orthorhombic Y2Ga3Sn3 intermetallic (Pmmm, no. 47) by ML-DFT (r2SCAN) => total DOS at the Fermi energy calculated with SOC 0.422 per eV per atom